Task: estimate the ML-DD-RSH-CAM result for a Co-for-Li substitution (CoLi) in Li₂NpPb₃S₆ [C2/m] (remark: further charges may be stable).
Answer: (+1/0) donor level above the valence band 1.9 eV